A missing O atom (V<sub>O</sub>) in monoclinic HfMg<sub>2</sub>O<sub>4</sub> [C2/c] was studied in ML-r2SCAN with HSE06 band edges (remark: further charges may be stable), where its transition level above valence band (0/-1) equals 5.68 eV.